* SrCdCrNbO₆ (space group Pc): ML-r2SCAN+U and HSE06 total (electronic + ionic) dielectric constant 28
* KNa₉Ta₄O₁₅ (space group C2/m): ML-DFT (r2SCAN) total (electronic + ionic) dielectric constant 10
* Cu5In5O13 (space group P1): ML-PBEsol+U total (electronic + ionic) dielectric constant 17
* Ba₄SnSb₄ (space group P2₁/c): ML-r2SCAN and r2SCAN+rVV10 total (electronic + ionic) dielectric constant 18
* Hf₃GeO₈ (space group C2/c): ML-DFT (r2SCAN) total (electronic + ionic) dielectric constant 20
* Li₈Zn₆Ag₁₆As₆Se₉ (space group P1): ML-r2SCAN and r2SCAN+rVV10 total (electronic + ionic) dielectric constant 18
* C₉H₈BrNO₂ (space group P1̄): ML-r2SCANh total (electronic + ionic) dielectric constant 4.1
* Sr8Nb2V2Te9Se9 (space group Cm): ML-DFT (r2SCAN) total (electronic + ionic) dielectric constant 15
* Cu3W2O9 (space group P21/m): ML-hybrid DFT (HSE06) total (electronic + ionic) dielectric constant 7
* KF (space group Fm-3m): ML-DFT (r2SCAN) total (electronic + ionic) dielectric constant 5.5
* Zn₃(GdO₃)(PO₄) (space group Cm): ML-DFT (r2SCAN) total (electronic + ionic) dielectric constant 13
* RbLu(SO₄)₂ (space group P2/c): ML-DFT (r2SCAN) total (electronic + ionic) dielectric constant 7
* Cs4Cu6O5 (space group P63/m): ML-r2SCAN+U, with HSE06's ε∞ total (electronic + ionic) dielectric constant 7
* ordered Hf₀.₅Zr₀.₅O₂ (space group Cmmm): ML-DFT (r2SCAN) total (electronic + ionic) dielectric constant 32
* ordered Sn₀.₂₅Ge₀.₂₅Si₀.₅ (space group I4̄2d): ML-DFT (r2SCAN) total (electronic + ionic) dielectric constant 14
* TlYMo2O8 (space group C2/c): ML-DFT (r2SCAN) total (electronic + ionic) dielectric constant 18
* KCuTe₂ (space group P2₁/c): ML-DFT (r2SCAN) total (electronic + ionic) dielectric constant 15
* SrHgS2 (space group Pmc21): ML-r2SCAN and r2SCAN+rVV10 total (electronic + ionic) dielectric constant 15
* K₄MgP₁₄ (space group P1̄): ML-HSEsol total (electronic + ionic) dielectric constant 8
* KAg₂NbS₄ (space group Ama2): ML-r2SCAN and r2SCAN+rVV10 total (electronic + ionic) dielectric constant 8
* Al2(VO4)(OH)3 (space group P-1): ML-DFT (r2SCAN) total (electronic + ionic) dielectric constant 7
* Si₂Te (space group P1̄): ML-r2SCANh total (electronic + ionic) dielectric constant 11
* FeOH (space group P2₁/c): ML-DFT (r2SCAN) total (electronic + ionic) dielectric constant 13
* BeGa₂SnAs₄ (space group I4̄2m): ML-DFT (r2SCAN) total (electronic + ionic) dielectric constant 14
* Na₃Li₁₆PuTa₂O₁₈ (space group C2/m): ML-DFT (r2SCAN) total (electronic + ionic) dielectric constant 12
* TlPN₂ (space group I4̄2d): ML-hybrid DFT (HSE06) total (electronic + ionic) dielectric constant 24
* Na₃LiMg₄Al₂(NO₄)₆ (space group C2): ML-DFT (r2SCAN) total (electronic + ionic) dielectric constant 7
* Ba₃(O₂)₄ (space group P1̄): ML-r2SCANh total (electronic + ionic) dielectric constant 12
* HfTaNbON₄ (space group Cmc2₁): ML-r2SCAN and HSE06 total (electronic + ionic) dielectric constant 30
* IrAu3O6F8 (space group R-3): ML-r2SCAN and r2SCAN+rVV10 total (electronic + ionic) dielectric constant 7
* GeS2 (space group I4/mcm): ML-r2SCAN and r2SCAN+rVV10 total (electronic + ionic) dielectric constant 6.5
* InBAlSb3 (space group C2): ML-r2SCAN and r2SCAN+rVV10 total (electronic + ionic) dielectric constant 15